A fitted model's guesses for real and hypothetical materials (not simulated directly).

With ML-r²SCAN+rVV10, we obtain for VPO<sub>4</sub> (vanadium(III) phosphate) (space group C2/m, monoclinic) a Curie-Weiss temperature θ<sub>CW</sub> of -33 K.
Calculations on MgAu<sub>14</sub>Ga (space group P4/mmm, tetragonal) with ML-DFT (r2SCAN) yield an unscreened Drude plasma energy of 7.04 eV.
With ML-DFT (r2SCAN), we obtain for BaIr<sub>4</sub>Ge<sub>2</sub> (space group P4<sub>2</sub>/mnm, tetragonal) a lightness in the CIE L*a*b* color space of 78.8.
With ML-r²SCAN+rVV10 with HSE06 band edges, we obtain for a RuAl (110) [Pm-3m] contact to RbLaS2 (0001) [R-3m] (remark: this method failed a lab check) a Schottky barrier height for holes of 0.30 eV.
Calculations on Ca<sub>8</sub>IrAu<sub>2</sub> (space group R-3c, rhombohedral) with ML-DFT (r2SCAN) yield an elastic stiffness C44 of 15.1 GPa.
With ML-DFT (r2SCAN), we obtain for AgScO<sub>2</sub> (space group I4<sub>1</sub>/amd, tetragonal) (T = 300 K) a thermal-conductivity-weighted median phonon lifetime of 4.8 ps.
Calculations on RuAsS (space group P21) with ML-r²SCAN+rVV10 and PBEsol+U yield a maximum TSM electromechanical coupling k² of 0.2 %.
Calculations on OsPd<sub>2</sub>Cu<sub>5</sub> (space group I4/mmm, tetragonal) with ML-DFT (r2SCAN) yield a Poisson's coefficient ν of 0.359.
With ML-DFT (r2SCAN), we obtain for CuPdOSe (space group P4/nmm) a minimum plasma frequency of 2.28 eV.
Calculations on HgGa<sub>2</sub>Te<sub>2</sub> (space group R-3m, rhombohedral) with ML-DFT (r2SCAN) yield an atomisation energy per atom of 2.42 eV per atom.
With ML-DFT (r2SCAN), we obtain for Ba<sub>6</sub>Dy<sub>2</sub>UPt<sub>2</sub>Au (space group P4/nmm, tetragonal) (remark: 4f levels left out) a bandgap calculated with spin–orbit coupling (SOC) of 0.00 eV.
Calculations on Ba<sub>8</sub>Nb<sub>3</sub>Ga (space group R-3m, rhombohedral) with ML-r²SCAN+rVV10 yield an atomisation energy per atom of 3.20 eV per atom.
With ML-r²SCAN+rVV10, we obtain for Hf4InC3 (space group P63/mmc) a plasmonic FOM (−Re ε/Im ε) at 633 nm of 0.00.
With ML-DFT (r2SCAN), we obtain for RhPSe (space group C222) a polaron binding energy E<sub>pol</sub> (electron) of 5 meV.
With ML-r²SCAN+U+rVV10, we obtain for CaCoCl6 (space group C2) a VB1–VB2 splitting in the spin channel of the VBM of 0.035 eV.
Calculations on Sn<sub>3</sub>W(TaO<sub>4</sub>)<sub>6</sub> (space group R3, rhombohedral) with ML-DFT (r2SCAN) yield a max. phononic bandgap width of 115 cm⁻¹.
Calculations on CaSi<sub>3</sub>PdO<sub>9</sub> (space group P4<sub>2</sub>/mmc, tetragonal) with ML-DFT (r2SCAN) yield a speed of longitudinal sound waves of 7.71 km s⁻¹.
Calculations on YbAg<sub>4</sub>Zn<sub>8</sub> (space group Pmm2, orthorhombic) with ML-DFT (r2SCAN) yield an absorptive part of the interband relative permittivity at 5 eV of 3.73.
Calculations on InSb(110) (F-43m)/MoSe<sub>2</sub>(0001) (P6<sub>3</sub>/mmc) with ML-r²SCAN+rVV10 with HSE06 band edges yield a conduction-band offset (InSb minus MoSe<sub>2</sub>) of -0.59 eV.
Calculations on SrBaPt<sub>2</sub>P<sub>2</sub> (space group P6<sub>3</sub>/mmc, hexagonal) with ML-DFT (r2SCAN) yield a reflectivity (450 nm) of 37.3 %.
With ML-DFT (r2SCAN), we obtain for SrZnV<sub>2</sub>O<sub>7</sub> (space group P2<sub>1</sub>/c, monoclinic) (T = 300 K) a lattice component of thermal diffusivity of 0.85 mm²/s.
Calculations on LiYO2 (space group I41/amd) with ML-r²SCAN+SOC yield a r2SCAN-calculated gap including spin-orbit effects of 5.06 eV.
With ML-DFT (r2SCAN), we obtain for KNaMgO2 (space group C2/c) (at 300 K) a phononic part of the thermal conductivity of 2.53 W/mK.
Calculations on Ba<sub>2</sub>Ca<sub>3</sub>La<sub>3</sub> (space group P2<sub>1</sub>2<sub>1</sub>2, orthorhombic) with ML-DFT (r2SCAN) yield a plasmonic FOM (−Re ε/Im ε) at 633 nm of 0.64.